monolayer ZrNCl on Ru(10-10) was studied in ML-r2SCAN+rVV10 with HSE06 band edges (remark: this method failed a lab check), where its Schottky barrier to the conduction band equals 0.09 eV.
Li2NpO10Pb2Pu (space group Pc) was studied in ML-r2SCAN+rVV10 and HSE06, where its high-frequency dielectric constant equals 4.84.
PtGe2 on AlN(10-10) was studied in ML-r2SCAN with HSE06 band edges (remark: this method failed a lab check), where its Schottky barrier to the conduction band equals 2.78 eV.
Ir4P3 (space group Pma2) was studied in ML-r2SCAN meta-GGA, where its formation energy equals -0.45 eV atom⁻¹.
Within ML-r2SCANh, Al6As2Ga4PSb7 (space group P1) (remark: without LO-TO splitting) is found to have an ω_max(Γ) of 381 1/cm.
Within ML-r2SCAN meta-GGA, the dilute limit of Al doping in Sc (scandium) (space group P63/mmc) is found to have a solution enthalpy referenced to the pure solute element of -1.02 eV.
Within ML-r2SCAN meta-GGA, CaN16Nb15 (space group Fmm2) is found to have a shear modulus G of 201 GPa.
an In0.5625Al0.4375As/GaSb0.125As0.875 heterostructure, pseudomorphic on GaAs(110) was studied in ML-HSE06 + spin-orbit coupling (remark: this method failed a lab check), where its E_c(GaAs0.875Sb0.125) - E_c(Al0.4375In0.5625As) equals 0.04 eV.
Within ML-HSE06 hybrid DFT, Ba5F2O10Sc4 (space group C2/c) is found to have a high-frequency dielectric constant of 3.58.
Within ML-r2SCAN+rVV10, a-Ga30Te51Se19 (at.%) (remark: a learned potential made the glass) is found to have an elastic modulus (E) of 25.1 GPa.
the AgMg(110)/Sr2TiO4(001) interface was studied in ML-r2SCAN+rVV10 with HSE06 band edges, where its Schottky barrier to the conduction band equals 0.25 eV.
Within an ML model of the study of adsorption in HSE06 (starting from r2SCAN's structures), the (11-20) facet of hexagonal calcium monoaluminate is found to have a HSE06 adsorption energy of H of 0.11 eV.
Br18Li2NaPu4V2 (space group P21/c) was studied in ML-r2SCAN+rVV10, where its predicted electronic band gap equals 0.10 eV.
Within an ML model of a learned potential, a-(Al2O3)0.491(Y2O3)0.311(Ta2O5)0.085(SiO2)0.113 is found to have a mass density (ρ) of 4.35 g/cm³.
Within ML-r2SCAN meta-GGA, amorphous Ge18Al34Te31Se17 (remark: a learned potential made the glass) is found to have a static k value of 13.9.
Within ML-r2SCAN+rVV10, BaGe2Se6Sr (space group I212121) (remark: without LO-TO splitting) is found to have an ω_max(Γ) of 310 1/cm.
a-(In2O3)0.399(SnO2)0.531(GeO2)0.07 was studied in ML-r2SCAN+rVV10 (remark: a learned potential made the glass), where its formation energy equals -1.77 eV atom⁻¹.
Within ML-r2SCAN meta-GGA, the Au_As + As_Au antisite pair in AsAuSn3 (space group C2/m) (charge: 0) is found to have a site-exchange energy for two neighboring atoms of 0.54 eV.
the F-terminated diamond(111)/MgLa interface was studied in ML-r2SCAN meta-GGA, where its interfacial energy γ equals -5.74 J m⁻².
AgAsGeMgO6 (space group P-1) was studied in ML-r2SCAN+U, where its predicted electronic band gap equals 1.75 eV.
Within ML-r2SCAN+rVV10 with HSE06 band edges, Fd-3m ZnGa2O4(111) on F-43m GaSb(100) is found to have an E_v(ZnGa2O4) - E_v(GaSb) of -3.67 eV.
Rb2Y2PoS3 (space group P21/c) was studied in ML-r2SCAN+rVV10, where its m_h equals 0.63 m_0.
Within ML-r2SCAN, quasi-harmonic to first order, As12Dy (space group P-43m) is found to have an average linear CTE at 300 K (r2SCAN) of 11.6 10⁻⁶/K.
Within ML-r2SCAN+U, Nb6V3AgP12O51 (space group P1) is found to have a B_0 of 74 GPa.
Within ML-r2SCAN meta-GGA, Mo in Ru at 650 K is found to have a grain boundary segregation free energy of -0.15 eV.
the ML ZrNCl/Sn(100) interface was studied in ML-r2SCAN+rVV10, where its rigid work of separation equals 0.29 J m⁻².
Within ML-RPBE, the (111) surface of DyNiB2 (space group Cmcm) is found to have a DFT-RPBE CO adsorption energy of -1.57 eV.
Within ML-r2SCAN+rVV10, a-(SiO2)0.813(B2O3)0.07(MgO)0.118 (remark: a learned potential made the glass) is found to have a formation energy of -2.90 eV atom⁻¹.
Within ML-r2SCAN meta-GGA, a-(Ga2O3)0.449(SiO2)0.551 (remark: a learned potential made the glass) is found to have a static k value of 7.7.
AcCoRbSe3 (space group Cmcm) (temperature: 300 K) was studied in ML-r2SCAN+rVV10, where its lattice thermal conductivity κ_l in the absence of isotopic disorder equals 1.21 W/(m·K).
Sn3Zr on amorphous Al2O3 was studied in ML-r2SCAN meta-GGA (remark: a learned potential made the glass), where its unrelaxed work of adhesion equals 0.59 J m⁻².
S in hcp Co at 450 K was studied in ML-r2SCAN meta-GGA, where its grain boundary segregation free energy equals -0.99 eV.